Rough figures, taken from calculations and perturbed at random.

If approximate r2SCAN+rVV10 with HSE06 band edges is used for the HfO2(001) [P42/nmc]/Gd2Sn2O7(110) [Fd-3m] interface (remark: 4f levels left out), the resulting valence offset (film less substrate) is about -0.52 eV.
For the BaAu2P4(001) [Fddd]/GdScO3(100) [Pnma] interface (remark: 4f levels left out), the approximate r2SCAN+rVV10 with HSE06 band edges valence offset (film less substrate) is 3.0 eV.
Checked the approximate r2SCAN+rVV10 with HSE06 band edges valence offset (film less substrate) for the CaMg2As2(0001) [P-3m1]/Ga2AsP(100) [P-4m2] [zincblende (110)] interface and got about -0.42 eV.
The valence offset (film less substrate) obtained with approximate r2SCAN+rVV10 with HSE06 band edges for the InGaO3(10-10) [P63/mmc]/KHoS2(0001) [R-3m] interface (remark: 4f levels left out) is about -2.68 eV.
The approximate r2SCAN+rVV10 with HSE06 band edges number for the valence offset (film less substrate) of the SrGd2O4(001) [Pnma]/Ag2O3(010) [Fdd2] interface (remark: 4f levels left out) is 0.2 eV.
For the BaSiN2(010) [Cmce]/Sr2Ta2O7(010) [Cmcm] interface, approximate r2SCAN+rVV10 with HSE06 band edges gives the valence offset (film less substrate) as 3.3 eV.
